ML estimates for known or invented materials (not calculations).

1. (10-10) hydrogen peroxide surface (space group P63/mmc): ML-r2SCAN ionisation energy 6.2 eV
2. Fm-3m BaSe(100)/Fm-3m CaO(100): ML-r²SCAN+rVV10 (remark: this method failed a lab check) ideal work of separation 0.4 J/m^2
3. ZnO/Mg0.375Cd0.125Zn0.5O, coherently strained to (10−10)-oriented GaN: ML-HSE06 + spin-orbit coupling (remark: this method failed a lab check) Ec(Mg0.375Cd0.125Zn0.5O) - Ec(ZnO) 0.1 eV
4. Sc5Ir4Ga (space group P4/mmm): ML-r2SCAN G-modulus 70 GPa
5. AuAl2(111)–1L BiOI interface: ML-r²SCAN+rVV10 with HSE06 band edges (remark: this method failed a lab check) Schottky barrier Φn -0.6 eV
6. stack with a mixed oxide of beryllium (75%) and titanium (25%) between amorphous SiO2 and amorphous HfO2: ML-r2SCAN (remark: a learned potential made the glass; this method failed a lab check; the HfO2 is largely crystalline) shift in threshold voltage 0.12 V
7. YCo2NiSn4 (space group R-3m): ML-r2SCAN G-modulus 47 GPa
8. ScRh3/AlGaSb2(110): ML-r²SCAN with HSE06 band edges (remark: this method failed a lab check) Schottky barrier Φn 0.4 eV
9. Ba2PF (space group R-3m), V(Ba)^{0}, Ba-rich: ML-r2SCAN E_form 4.3 eV
10. Ni(111)–1L GaTe interface: ML-r²SCAN+rVV10 unrelaxed separation energy per unit area 1.1 J/m^2
11. Na3HSe2O8 (space group P-1): ML-r2SCAN incompressibility 34 GPa
12. YCo5AgO2F12 (space group P21): ML-r²SCAN+U E_f -2.4 eV per atom
13. amorphous Mg51Ga38In11 oxide: ML-r2SCAN (remark: a learned potential made the glass) εs 11
14. AlZn2Ge2 (space group I4/mmm), V(Al)^{0}, Al-rich: ML-r2SCAN E_form 0.3 eV
15. CaY2Mg5 (space group I4/mmm), (110) surface: an ML model of the study of adsorption in HSE06 (starting from r²SCAN's structures) E_ads(O) from HSE06 -2.9 eV
16. Rh2Sb/Ge(111): ML-r2SCAN specific interface energy γi 0.0 J/m^2
17. TbV3Po6 (space group C2/m): ML-r²SCAN+rVV10 (remark: 4f levels left out) predicted E_gap 0.0 eV
18. CsRbTlSb (space group Imm2): ML-HSE06 predicted E_gap 0.8 eV
19. YCrSeO6 (space group P-31c): ML-r²SCAN+U E_f -2.2 eV per atom
20. Cmcm InBr(010)/P21/m HfS3(001): ML-r²SCAN+rVV10 (remark: this method failed a lab check) ideal work of separation 0.3 J/m^2
21. CsSnBO3 (space group P213), at 300 K: ML-r2SCAN isotopically pure κph 0.8 W/(m K)
22. amorphous Ba61Hf39 oxide: ML-r²SCAN+rVV10 (remark: a learned potential made the glass) density ρ 6.6 g/cm³
23. CH3O3PPb (space group R-3): ML-r²SCAN+rVV10 incompressibility 19 GPa
24. VB2/AlN(0001): ML-r²SCAN with HSE06 band edges (remark: this method failed a lab check) Schottky barrier Φn 2.8 eV
25. (2-1-11) CaZrTeO6 surface (space group P-31c): ML-r2SCAN ionisation energy 7.0 eV
26. Ti0.59Nb0.41O2.205 glass: ML-r²SCAN+rVV10 (remark: a learned potential made the glass) density ρ 4.2 g/cm³
27. stack with a mixed oxide of tin (75%) and europium (25%) between amorphous SiO2 and amorphous HfO2: ML-r2SCAN (remark: a learned potential made the glass; this method failed a lab check; the HfO2 is largely crystalline) shift in threshold voltage -0.12 V
28. Li3MnCr2O6 (space group P-1): ML-r²SCAN+U (remark: without LO-TO splitting) ω_max(Γ) 646 cm-1
29. K16Na16TiO3(OsO3)15 (space group P3): ML-HSE06 predicted E_gap 1.9 eV
30. In0.5Al0.5P/MgS, coherently strained to (001)-oriented GaAs: ML-HSE06 + spin-orbit coupling (remark: this method failed a lab check) Ec(MgS) - Ec(In0.5Al0.5P) 0.3 eV
31. In(101)–Al2O3(0001) (corundum structure) interface: ML-r²SCAN+rVV10 with HSE06 band edges Schottky barrier Φn 4.8 eV
32. Sr3CaMg4 (space group P4/mmm): ML-r2SCAN ωp 4.4 eV